Estimated by a model fitted to DFT

| Crystal | Symmetry | System | Functional | Remark | Ε(-1/-2) above the valence band maximum [eV] |
|---|---|---|---|---|---|
| monoclinic HfO2 | P21/c | N substituting for O beside Ag replacing a Hf atom | ML-estimated HSE06 | shallow levels aren't counted | 2.54 |